## Na2 O13 Pr4 Si2 Ti1 (P1)
ML-r2SCAN shifted to the HSE06 gap results
direct-transition absorption onset at α = 1 × 10⁴ cm⁻¹: 5.42 eV

## K2AcScTe4 (P2/m)
ML-r2SCAN shifted to the HSE06 gap + SOC results
direct-transition absorption onset at α = 1 × 10⁴ cm⁻¹: 2.07 eV